Surrogate-model predictions (not first-principles results):

[ML-GGA-PBEsol] ZrRuB in Pmma, (211) surface: work function φ = 4.11 eV
[ML-r²SCAN+rVV10] Cu3Au(111) in contact with PbWO4(101) (scheelite structure) (remark: this method failed a lab check): interfacial work of separation = 0.58 J/m2